Surrogate-model predictions for materials that may not exist (not first-principles results).

crystal	space group	theory	photon energy at which the direct absorption coefficient reaches 10 μm⁻¹ [eV]
ZnH8C10O4F6	P-1	ML-r2SCAN+rVV10 shifted to the HSE06 gap	4.71
LaPS4	P-1	ML-r2SCAN+rVV10 shifted to the HSE06 gap	4.00
AgYCoTe3	P21/m	ML-r2SCAN+rVV10 shifted to the HSE06 gap	1.66
C8H12O5	P-1	ML-r2SCAN+rVV10 shifted to the HSE06 gap	6.25
BaY2NbO5	I-4	ML-r2SCAN+U shifted to the HSE06 gap	1.86
AlYNa2C4N8	P-3m1	ML-r2SCAN shifted to the HSE06 gap	5.65
NpCs2Te2Se6	C2/m	ML-r2SCAN+rVV10 shifted to the HSE06 gap	1.87
CeLi2Te3	C2/c	ML-r2SCAN shifted to the HSE06 gap	1.56